Surrogate-model predictions

surrogate HSE06 run on diamond cubic elemental silicon [Fd-3m], O substitutional paired with a vanadium substitutional finished: association energy for Fermi level in the middle of the gap (positive means attraction) = 1.8 eV
ML-predicted HSE06 run on zinc-blende ZnTe, complex of C replacing a Te atom and a Cl_i interstitial finished: charge-neutral pair binding energy = 1.34 eV
ML-estimated HSE06 run on zinc-blende GaAs, nearest-neighbour configuration of an interstitial Be atom and W at a site normally held by Ga finished: fixed-charge binding energy (q = +2) = 0.53 eV
ML-HSE06 run on sphalerite-type CdTe, Ag-on-Cd substitution paired with a single Hf atom replacing Cd at nearest-neighbour distance finished: neutral binding energy = 1.9 eV
surrogate HSE06 run on 4H-SiC, interstitial C next to a Na atom at an interstitial site finished: defect-pair binding energy for C_i(+1) + Na_i(+1) → C_i–Na_i(+2) = -0.07 eV
surrogate HSE06 run on 2H-AlN, Zn on the Al sublattice with As on the Al sublattice as its nearest neighbour finished: stabilization energy of the pair in As_Al(0) + Zn_Al(-1) → As_Al–Zn_Al(-1) = 0.18 eV
estimated HSE06 run on crystalline InGaZnO4, with Ga and Zn ordered in rows, one W atom in place of a host In atom next to the Li-on-In substitution finished: fixed-charge binding energy for Li_In(-1) + W_In(+3) → Li_In–W_In(+2) = 1.5 eV
surrogate HSE06 run on zincite (ZnO), nearest-neighbor pair of an extra, interstitial Cl atom and Mg substituting for Zn finished: binding energy when E_F lies at the conduction band's bottom = 0.13 eV
ML-predicted HSE06 run on litharge-type SnO, In atom occupying a Sn site beside Cu replacing a Sn atom finished: association energy for Cu_Sn(0) + In_Sn(-1) → Cu_Sn–In_Sn(-1) = 0.12 eV
ML-HSE06 run on hafnon (HfSiO4), B_Hf-F_i complex finished: E_B (neutral) = 2.16 eV
ML-HSE06 run on bixbyite In2O3, interstitial F next to an extra Cr atom between lattice sites finished: binding energy (positive if they attract) (Fermi level at the conduction band's bottom) = 0.64 eV
surrogate HSE06 run on cubic BN, F interstitial paired with interstitial O finished: fixed-charge binding energy (q = -1) = 1.21 eV